Note: every value here is a machine-learned estimate of the named method's result; none was calculated or measured. Some random noise has been added.

For the Cr(110)/baddeleyite-type ZrO2(111) junction incorporating O at a dose of 1.2e15 cm^-2 (remark: this method failed a lab check: a work of adhesion's change between two substrates), the relaxed work of separation (cost per unit area of detaching the film, with the impurity on the more favourable face) at the estimated r2SCAN+rVV10 level of theory is 1.0 J/m2.
This section concerns Sn(100) bonded to LaOBr(001) (matlockite structure) with 3/4 ML of Zr in between (remark: this method failed a lab check: a work of adhesion's change between two substrates), whose impurity-modified work of separation in estimated r2SCAN+rVV10 is about 0.67 J/m2.
In estimated r2SCAN+rVV10, the separation energy per unit area (after relaxation, impurity kept on the side that minimizes the energy) associated with an interface holding 6.0 C atoms per square nanometre between Sb(0001) and MnP-type NiSi(011) (remark: this method has passed no lab check, and failed one on pairs that react) is about 0.54 J/m2.
When the TiAl(101)-on-TaN-ended Ta2N(11-21) (ε-Fe2N structure) interface carrying a sheet density of 3.9e14 N atoms per cm² (remark: this method has passed no lab check, and failed one on pairs that react) is treated with estimated r2SCAN+rVV10, the relaxed separation work (lower of the values for leaving the impurity on the film or on the substrate) is about 3.2 J/m2.
Method: estimated r2SCAN; property: impurity-modified work of separation; structure: Cu(111) deposited over a sheet density of 1.3e15 Mn atoms per cm² on lithium niobate-type LiTaO3(10-10) (remark: not checked against measurements); value: 1.5 J/m2.
Property: work of separation after relaxation; system: TiN(001) on Ta-ended Ta2AlC(0001) (211 MAX structure) with a sheet density of 1.3e15 H atoms per cm² between them (remark: this method has passed no lab check, and failed one on pairs that react); estimated r2SCAN+rVV10 value: 0.8 J/m².
Result for a film of Pt(001) on GaPO4(01-12) (berlinite structure) with N at a dose of 6.0e14 cm^-2 at the interface (remark: this method failed a lab check: a work of adhesion's change between two substrates), estimated r2SCAN+rVV10 level, relaxed work of adhesion: about 0.5 J/m2.
The estimated r2SCAN+rVV10 data give the work of separation for NiAl(110) on N-ended Ta2N(-12-11) (ε-Fe2N structure) with 8.8 atoms of N per square nanometre trapped beneath the film (remark: this method has passed no lab check, and failed one on pairs that react) as 2.43 J/m2.
For the work of separation (relaxed, with the impurity staying on whichever surface gives the lower energy) of the Ru(0001)/O-ended delafossite-type PdCoO2(0001) junction incorporating Ti at a coverage of 1/4 ML (remark: not checked against measurements), estimated r2SCAN yields 2.26 J/m².
Estimated r2SCAN+rVV10 puts the relaxed film-substrate work of separation for the Sn(100)/TiSi2(010) (C54 structure) junction incorporating an amount of F equivalent to 0.71 ML (remark: this method has passed no lab check, and failed one on pairs that react) at about 0.54 J/m2.
Method: estimated r2SCAN; property: work of adhesion (energy per area to part the interface into relaxed surfaces, leaving the impurity where the energy is lower); structure: an interface holding 7.7 atoms of F per square nanometre between Bi(0001) and W-ended WC(0001) (tungsten carbide structure) (remark: not checked against measurements); value: 0.04 J/m2.
In this work, the work of separation (relaxed separated slabs minus the joined interface, per unit area, with the impurity on its preferred side) for Sb(0001) in contact with fluorite-type SrF2(111) across an interface containing Cl at 1.75 monolayer coverage (remark: not checked against measurements) at the estimated r2SCAN level is 0.1 J/m2.
In the estimated r2SCAN description of the Al3Sc(111)/Sn-ended 211 MAX-type Zr2SnC(0001) stack with B at 7.1 atoms per nm² between the layers (remark: not checked against measurements), the relaxed separation work is 1.3 J/m2.
